Surrogate-model predictions for known or invented materials (not calculations):

a-SiO2/(Ba,Sr)Ox/a-HfO2 (Ba:Sr = 75:25 in the interlayer); ML-r2SCAN meta-GGA (remark: a learned potential made the glass; this method failed a lab check; the HfO2 is largely crystalline); threshold shift -1.325 V
GaSb/Zn0.875Mg0.125Se heterojunction on Al0.5625Ga0.4375As(001); ML-HSE06 + SOC (remark: this method failed a lab check); electron barrier from the first layer into the second -0.05 eV
Zr5Mg2N8 [Cc]; ML-r2SCAN meta-GGA; electron effective mass 0.62 m_e
FeNdSi2 [Cmcm]; ML-r2SCAN meta-GGA; resistivity at 300 K 61 μΩ cm
MgNi(BO3)2 [R-3], F on O's site; ML-r²SCAN with HSE06 band edges (remark: further charges may be stable); transition level above valence band (+1/0) 1.67 eV
InAl8Mn3Te3S9 [P1]; ML-r²SCAN+rVV10; hole mass 4.9 m_e
Zn2CdMgO4 [Pmn2_1], at a temperature of 300 K; ML-r2SCAN meta-GGA; isotopically pure lattice thermal conductivity 13.1 W/(m K)
ZnPt3La3 [Cmcm]; ML-r2SCAN meta-GGA; plasma frequency 2.96 eV
FeLiSi2 [Fm-3m]; ML-r2SCAN meta-GGA; formation energy -0.02 eV/atom
ZnRh3La2(11-23) surface [R-3m]; ML-r2SCAN meta-GGA; surface energy 1.23 J/m2
3C-SiC(110)–FeB4 interface; ML-r²SCAN with HSE06 band edges (remark: this method failed a lab check); electron barrier 0.53 eV
Gd2LaBr3O3 [Pna2_1], point defect N_O; ML-r²SCAN with HSE06 band edges (remark: further charges may be stable); transition level above valence band (0/-1) 1.67 eV
Sr2PrRuO6 [Fm-3m]; ML-r2SCAN meta-GGA (remark: 4f levels left out); predicted band gap 0.96 eV
amorphous Si29.8Ti5Sr3.9O36.8N24.5; ML-HSE06 hybrid DFT (remark: a learned potential made the glass); predicted gap with tail states 3.17 eV
Sb [C2/m], dilute La solute; ML-r²SCAN+rVV10; heat of solution from its element -1.72 eV
Cu5Au6In [P2/m]; ML-r2SCAN meta-GGA; plasma frequency 7.76 eV